{"compound": "Be2AlZn3Ge5As11", "space_group": "P1", "method": "ML-r²SCAN+rVV10", "remark": "without LO-TO splitting", "highest-frequency Γ mode without LO–TO splitting [cm-1]": 503}
{"compound": "orthorhombic LaNiGe2", "space_group": "#63", "method": "ML-r²SCAN+rVV10", "heat of formation [eV per atom]": -0.8}
{"compound": "NbGa3/ZnTe (001) Schottky junction", "method": "ML-r²SCAN with HSE06 band edges", "remark": "this method failed a lab check", "electron Schottky barrier [eV]": 1.1}
{"compound": "tetragonal Pd2GeNb2", "space_group": "#127", "method": "ML-r2SCAN", "estimated band gap [eV]": 0.0}
{"compound": "amorphous Zr90Al10 oxynitride with 12% N", "method": "ML-r²SCAN+rVV10", "remark": "a learned potential made the glass", "formation energy [eV per atom]": -3.4}
{"compound": "amorphous Si65Mo35 oxynitride with 54% N", "method": "ML-r²SCAN with HSE06's shift", "remark": "a learned potential made the glass; this method failed a lab check", "estimated Tauc gap [eV]": 3.2}
{"compound": "In0.125Al0.3125Ga0.5625N/In0.3125Al0.375Ga0.3125N on AlN(0001)", "method": "ML-HSE06 + SOC", "remark": "this method failed a lab check", "VBO (first layer relative to the second layer) [eV]": -0.2}
{"compound": "tetragonal SiB", "space_group": "#109", "method": "ML-r2SCAN", "ħω_p [eV]": 6.2}
{"compound": "tetragonal SrCaO2", "space_group": "#123", "system": "at 300 K", "method": "ML-r2SCAN", "κL (isotopically pure) [W m⁻¹ K⁻¹]": 7}
{"compound": "Cu2Se", "space_group": "P-1", "method": "ML-r2SCAN", "remark": "without LO-TO splitting", "highest-frequency Γ mode without LO–TO splitting [cm-1]": 229}
{"compound": "Ag2ZnGeTe4", "space_group": "Pmn21", "system": "(010) surface", "method": "ML-r2SCAN", "VBM depth below vacuum [eV]": 4.9}
{"compound": "(11-22) trigonal Pt6Cu2Zn surface", "space_group": "#162", "method": "ML-r²SCAN+rVV10", "electron work function [eV]": 5.4}